# Estimates from a network trained on simulations for possibly hypothetical materials (not simulated directly)

With ML-GGA-PBEsol, we obtain for NaKPdGe₂ in No. 2 a bulk modulus of 32 GPa.